compound, space group, system, method, frequency below which heat is carried (90%) [cm-1]
Y3P5CO19, P31m, at 300 K, ML-DFT (r2SCAN), 205
Ba2SrGa6O12, "C2/c, no. 15", for T = 300 K, ML-DFT (r2SCAN), 161
Ba4MnLa3O12, "Im-3m, no. 229", for T = 300 K, ML-r2SCAN+U, 273
CaBe3O4, "P1, no. 1", for T = 300 K, ML-DFT (r2SCAN), 432
SrYAgTe2S, Cmcm, at 300 K, ML-r2SCAN+rVV10, 101
Na2LiGaP2, Cmce, at 300 K, ML-DFT (r2SCAN), 162
NaLi2AlCr2As2O14, "P-1, no. 2", for T = 300 K, ML-DFT (r2SCAN), 316
CaLa2O4, "Fd-3m, no. 227", for T = 300 K, ML-DFT (r2SCAN), 120
holmium oxyfluoride (HoOF), "P2_1/c, no. 14", for T = 300 K, ML-DFT (r2SCAN), 246
nickel gallate (NiGa2O4), "Imma, no. 74", for T = 300 K, ML-r2SCAN+U, 163
AgAuS4, "P2/c, no. 13", for T = 300 K, ML-DFT (r2SCAN), 81
Cs2TaI6, "Fm-3m, no. 225", for T = 300 K, ML-r2SCAN+rVV10, 65
Na4CdTeO6, C2, at 300 K, ML-DFT (r2SCAN), 161
GeAl4B2O10, "Fddd, no. 70", for T = 300 K, ML-r2SCAN+U, 268
Al3MoO6, "R32, no. 155", for T = 300 K, ML-r2SCAN+U, 262
Ca2Mg3Ti2Be3N8, P-1, at 300 K, ML-DFT (r2SCAN), 276